Learned estimates of DFT results for materials that may not exist

- Sn$_{4}$GaInK$_{2}$ in Cc: ML-r²SCAN elastic stiffness C33 67 GPa
- Sn$_{4}$TcY$_{2}$ in Amm2: ML-r²SCAN elastic stiffness C33 126 GPa
- BiInSr$_{2}$N in P4/mmm: ML-r2SCAN+rVV10 elastic stiffness C33 133 GPa
- FeNa$_{4}$SbO$_{6}$ in C2: ML-r2SCAN+U elastic stiffness C33 175 GPa
- InPd$_{2}$CaGe in P4/nmm: ML-r²SCAN elastic stiffness C33 125 GPa
- InNi$_{3}$Mg$_{2}$ in P6$_{3}$/mmc: ML-r²SCAN elastic stiffness C33 200 GPa
- La2Ir2Al in C2/c: ML-r²SCAN elastic stiffness C33 146 GPa
- In$_{3}$MnSb$_{8}$Se$_{7}$ in P3: ML-r2SCAN+rVV10 elastic stiffness C33 34 GPa
- TiIn$_{3}$Sc$_{2}$ in Cmmm: ML-r²SCAN elastic stiffness C33 129 GPa
- Ga$_{3}$Cr$_{4}$V$_{2}$C$_{3}$ in C2/c: ML-r²SCAN elastic stiffness C33 295 GPa
- CrTiB$_{2}$ in Amm2: ML-r²SCAN elastic stiffness C33 539 GPa
- Zn$_{4}$IrRhGe$_{2}$ in P$\bar{6}$m2: ML-r²SCAN elastic stiffness C33 214 GPa
- Sc3B2Sb12Pd6W4 in C2/m: ML-r²SCAN elastic stiffness C33 181 GPa
- Ir$_{6}$Mg$_{2}$Sb in C2/m: ML-r²SCAN elastic stiffness C33 341 GPa
- TeAsSe in P6/mmm: ML-r2SCAN+rVV10 elastic stiffness C33 46 GPa
- Zr$_{4}$AlN$_{3}$ in P6$_{3}$/mmc: ML-r2SCAN+rVV10 elastic stiffness C33 320 GPa